# Properties predicted by machine learning for real and hypothetical materials (not calculations)

Within ML-DFT-HSE06, Co2CrO6 in P42/mnm is found to have a static dielectric constant of 22.1.

Within ML-r2SCAN and r2SCAN+rVV10, KLaSiS₄ in P2₁ is found to have a static dielectric constant of 9.9.

Na₅Pr₄Ge₄O₁₆F in I4̄ was studied in ML-DFT-r2SCAN, where its static dielectric constant equals 13.5.

Within ML-DFT-r2SCAN, C₂₀H₂₆N₄ in P1̄ is found to have a static dielectric constant of 3.79.

Within ML-r2SCAN and HSE06, SrRhRuO6 in P-31c is found to have a static dielectric constant of 21.4.

BNb₃(PO₄)₆ in R3 was studied in ML-DFT-r2SCAN, where its static dielectric constant equals 9.8.

Na3PO4 in I-42m was studied in ML-DFT-r2SCAN, where its static dielectric constant equals 5.06.

ZnGa₂GeAsP₃ in Pna2₁ was studied in ML-DFT-r2SCAN, where its static dielectric constant equals 12.1.